Learned estimates of DFT results.

Ag<sub>2</sub>BeSiS<sub>4</sub> [I-4, No. 82], H interstitial (H<sub>i</sub>) by an ML model of the study of a defect (r2SCAN, against HSE06's band edges) (remark: further charges may be stable) => defect's formation energy in mid-gap, under the growth that favours it 1.98 eV
bismuth triborate [Pa-3, No. 205] by ML-r2SCAN => formation energy -2.24 eV per atom
GaP(001) with a HfGe overlayer by ML-r2SCAN with HSE06 band edges (remark: this method failed a lab check) => electron barrier 1.03 eV
monolayer Bi2Se3 on Cu(100) by ML-r2SCAN+rVV10 => unrelaxed work of separation 1.52 J/m²
In3S4 [C2/m] by ML-r2SCAN => bulk modulus 46.6 GPa
Y3Al3ZnGa2Pd6 [P2221] by ML-r2SCAN => plasma frequency 4.20 eV
CuGd<sub>7</sub>Si<sub>8</sub>O<sub>28</sub> [P1, No. 1] by ML-r2SCAN => bulk modulus 120 GPa
GaAs/InAs0.3125P0.6875 on InP(001) by ML-HSE06 + spin-orbit coupling (remark: this method failed a lab check) => hole barrier from the first layer into the second 0.39 eV